Task: estimate the ML-r2SCAN+rVV10 result for the Ag(111)/ZrC(110) interface (remark: this method failed a lab check).
Answer: work of adhesion (lesser of the work of separation and twice the metal surface energy) 2.41 J/m2

Task: estimate the ML-r²SCAN result for Tb₇ZrGa₈Cu₈ (space group Cm).
Answer: absorptive part of the interband relative permittivity at 0.5 eV 64

Task: estimate the ML-HSE06 + SOC result for Si0.09375Ge0.90625/Ba on GaAs(110).
Answer: estimated E_g(Si₀.₀₉₃₇₅Ge₀.₉₀₆₂₅) 0.68 eV

Q: What does ML-r²SCAN give for Ca₂Pd₃Ga (space group P3m1)?
A: The ħω_p (intraband, unscreened) is 4.26 eV.